Surrogate-model predictions for known or invented materials.

## interface between crystalline RePt and a-ZrO<sub>2</sub>
ML-DFT-r2SCAN results
remark: a learned potential made the glass; this method failed a lab check
metal gate effective work function: 4.69 eV